monoclinic TlMoO₄Cl (space group C2/m) by ML-DFT-r2SCAN => estimated V(∂E_g^dir/∂V) -0.35 eV
Li3VCo6O14 (space group Pmmn) by ML-r²SCAN+U => estimated V(∂E_g^dir/∂V) 0.55 eV
triclinic C₁₂H₈CaN₂O₅ (space group P-1) by ML-r²SCAN+rVV10 => estimated V(∂E_g^dir/∂V) 1.32 eV
trigonal Ca₃Cu₂Mg₂P₄ (space group P-3m1) by ML-DFT-r2SCAN => estimated V(∂E_g^dir/∂V) -0.43 eV